ML estimates for possibly hypothetical materials (not calculations).

silver aluminum sulfide (101) [I-42d]/InGaAs2(100) [P-4m2] [zincblende (110)] heterojunction by ML-r2SCAN+rVV10 with HSE06 band edges -> valence-band edge of AgAlS2 above that of InGaAs2 -1.22 eV
lanthanum oxybromide (001) [P4/nmm]/gallium germanium telluride (0001) [R-3m] heterojunction by ML-r2SCAN+rVV10 with HSE06 band edges -> valence-band edge of LaOBr above that of GaGeTe -3.08 eV
RbSmO2(10-11) [R-3m]/gallium nitride (0001)B [P6_3mc] heterojunction, coincidence cell 4 by ML-r2SCAN+rVV10 with HSE06 band edges (remark: 4f levels left out) -> valence-band edge of RbSmO2 above that of GaN -1.28 eV
P63mc ZnO(10-10) on R-3m CdCl2(0001), fit 2 by ML-r2SCAN+rVV10 with HSE06 band edges -> valence-band edge of ZnO above that of CdCl2 2.24 eV
I4/mmm BaO2(001) on P-3m1 Tm2O2S(0001) by ML-r2SCAN+rVV10 with HSE06 band edges (remark: 4f levels left out) -> valence-band edge of BaO2 above that of Tm2O2S -0.47 eV
R-3m Sb2Te3(0001) on R-3m Sr2NI(0001) by ML-r2SCAN+rVV10 with HSE06 band edges -> valence-band edge of Sb2Te3 above that of Sr2NI 1.34 eV
xenon tetrafluoride (10-2) [P2_1/c]/strontium metasilicate (10-1) [C2/c] heterojunction by ML-r2SCAN+rVV10 with HSE06 band edges -> valence-band edge of XeF4 above that of SrSiO3 -1.13 eV
thorium oxytelluride (001) [P4/nmm]/Ag2GeS3(010) [Cmc2_1] heterojunction by ML-r2SCAN+rVV10 with HSE06 band edges -> valence-band edge of ThOTe above that of Ag2GeS3 0.37 eV
bismuth tetratitanate (20-1) [C2/c]/barium titanate (100) [P4mm] heterojunction, coincidence cell 2 by ML-r2SCAN+rVV10 with HSE06 band edges -> valence-band edge of Bi2Ti4O11 above that of BaTiO3 0.15 eV
lanthanum oxide (0001) [P-3m1]/barium stannate (100) [Pm-3m] heterojunction by ML-r2SCAN+rVV10 with HSE06 band edges -> valence-band edge of La2O3 above that of BaSnO3 0.59 eV
aluminum phosphide (110) [F-43m]/neodymium oxysulfide (0001) [P-3m1] heterojunction by ML-r2SCAN+rVV10 with HSE06 band edges (remark: 4f levels left out) -> valence-band edge of AlP above that of Nd2O2S 1.43 eV
gadolinium scandate (001) [Pnma]/barium magnesium niobate (11-20) [P-3m1] heterojunction by ML-r2SCAN+rVV10 with HSE06 band edges (remark: 4f levels left out) -> valence-band edge of GdScO3 above that of Ba3MgNb2O9 0.50 eV
Fm-3m RbBr(110) on I41/amd YVO4(100) by ML-r2SCAN+rVV10 with HSE06 band edges -> valence-band edge of RbBr above that of YVO4 1.10 eV
Pmn21 AgCu2PS4(010) on F-43m GaAs(110) by ML-r2SCAN+rVV10 with HSE06 band edges -> valence-band edge of AgCu2PS4 above that of GaAs -0.77 eV
I4/mmm La2O2Te(101) on R3m InSe(0001) by ML-r2SCAN+rVV10 with HSE06 band edges -> valence-band edge of La2O2Te above that of InSe 1.30 eV
rubidium selenide (111) [Fm-3m]/copper indium sulfide (101) [I-42d] heterojunction by ML-r2SCAN+rVV10 with HSE06 band edges -> valence-band edge of Rb2Se above that of CuInS2 0.46 eV